Neural-network predictions for possibly hypothetical materials (not simulated directly).

Q: What does ML-DFT-HSE06 give for the (11-3) surface of AgAuSe15S15 (Pc) (from the bulk band edges)?
A: The ionization potential is 5.90 eV.

Q: What does ML-r²SCAN+rVV10 give for the (001) face of Ag₂CdHfSe₄ (I4̄2m, #121) (from the bulk band edges)?
A: The ionization potential is 5.72 eV.

Task: estimate the ML-DFT-HSE06 result for the (100) face of Ge₂WO₇ (P2₁/c, #14) (from the bulk band edges).
Answer: ionization potential 9.72 eV

Q: What does ML-DFT-r2SCAN give for the (101) face of Sr₃CaIn₂O₆ (Immm, #71) (from the bulk band edges)?
A: The ionization potential is 3.14 eV.

Q: What does ML-DFT-HSE06 give for the (110) face of La₃InTe₆ (Cmc2₁, #36) (from the bulk band edges)?
A: The ionization potential is 5.38 eV.

Q: What does ML-DFT-HSE06 give for the (0001) surface of SrPdF6 (R-3m) (from the bulk band edges)?
A: The ionization potential is 10.31 eV.

Task: estimate the ML-DFT-HSE06 result for the (001) face of AgNd(SO₄)₂ (C2/m, #12) (from the bulk band edges) (remark: 4f levels left out).
Answer: ionization potential 6.96 eV

Task: estimate the ML-DFT-r2SCAN result for the (101̄) face of LiMg₂ZnInO₅ (Cm, #8) (from the bulk band edges).
Answer: ionization potential 5.53 eV